Estimated by a model fitted to DFT

Task: estimate the ML-predicted r²SCAN+rVV10 result for YPd3 (100) (Pm-3m) covered by Ni5Ge3 (100) (C2).
Answer: work of separation 3.37 J/m²

Task: estimate the ML-predicted r²SCAN+rVV10 result for Mo3Ga (110) (Pm-3n) covered by ScAl3 (110) (Pm-3m).
Answer: work of separation 4.54 J/m²